Surrogate-model predictions

[estimated HSE06] alpha-quartz SiO2 [P3221], Zr on the Si sublattice as a nearest neighbour of Li on the Si sublattice (remark: shallow levels aren't counted): energy of the -2/-3 transition above the valence band top = 4.51 eV
[ML-estimated HSE06] bulk 2H-WSe2, interstitial C next to interstitial Co: energy released by the reaction C_i(-1) + Co_i(0) → C_i–Co_i(-1) = 1.2 eV
[surrogate HSE06] β-Si3N4, yttrium at a silicon site next to a V_Si vacancy: complex binding energy for total charge -3 = 0.33 eV
[estimated HSE06] α-Al2O3, K at an interstitial site as a nearest neighbour of the La-on-Al substitution (remark: shallow levels aren't counted): ε(+3/+2) referenced to the valence band edge = 0.08 eV
[ML-estimated HSE06] zinc-blende BN, sulfur on the nitrogen site beside iron replacing a boron atom: binding energy for E_F pinned at the valence band's top = -0.83 eV
[estimated HSE06] ceria (CeO2) [Fm-3m], Al_Ce-P_Ce complex: reaction energy gain for Al_Ce(-1) + P_Ce(-1) → Al_Ce–P_Ce(-2) = 0.45 eV
[ML-HSE06] monoclinic HfO2 [P21/c], Hf vacancy next to a Co interstitial (remark: shallow levels aren't counted): transition level above valence band (+1/0) = 1.67 eV
[ML-estimated HSE06] 2H-MoS2 [P63/mmc], nearest-neighbour configuration of interstitial Na and the Sb_Mo substitutional defect: complex binding energy, Sb_Mo(-1) + Na_i(+1) → Sb_Mo–Na_i(0) = 0.44 eV
[estimated HSE06] wurtzite GaN, interstitial N beside an extra, interstitial Be atom: binding energy evaluated at the conduction band's bottom = 2.66 eV
[ML-predicted HSE06] wurtzite AlN [P63mc], substitutional N on the Al sublattice paired with Zr on the Al site (remark: shallow levels aren't counted): +2/+1 ionization level above the VBM = 1.48 eV
[estimated HSE06] ZrSiO4, interstitially diffusing As carrying total charge -1, zircon-type: migration barrier = 0.64 eV
[estimated HSE06] sinoite (Si2N2O), As on the N site next to Hf at a Si site: binding energy of the -1 complex = 0.53 eV